{"formula": "GaBa2KO4", "sg": "Pnma", "case": "temperature: 300 K", "xc": "ML-r²SCAN", "median heat-carrier speed [km s⁻¹]": 2.19}
{"formula": "AlKSe3S", "sg": "P-1", "case": "temperature: 300 K", "xc": "ML-r²SCAN+rVV10", "median heat-carrier speed [km s⁻¹]": 1.68}
{"formula": "PtPbSr2O6", "sg": "P21/c", "case": "temperature: 300 K", "xc": "ML-r²SCAN", "median heat-carrier speed [km s⁻¹]": 2.39}
{"formula": "ordered ZnTe0.75Se0.25", "sg": "Pmm2", "case": "temperature: 300 K", "xc": "ML-r²SCAN+rVV10", "median heat-carrier speed [km s⁻¹]": 2.07}
{"formula": "ScGaO3", "sg": "R-3", "case": "at 300 K", "xc": "ML-r²SCAN", "median heat-carrier speed [km s⁻¹]": 4.13}
{"formula": "AgTe3I", "sg": "P2/c", "case": "temperature: 300 K", "xc": "ML-r²SCAN+rVV10", "median heat-carrier speed [km s⁻¹]": 1.158}
{"formula": "InBa2SbO", "sg": "P21/m", "case": "temperature: 300 K", "xc": "ML-r²SCAN+rVV10", "median heat-carrier speed [km s⁻¹]": 1.64}
{"formula": "Fe2NiF6", "sg": "P42/mnm", "case": "temperature: 300 K", "xc": "ML-r²SCAN+U", "median heat-carrier speed [km s⁻¹]": 2.84}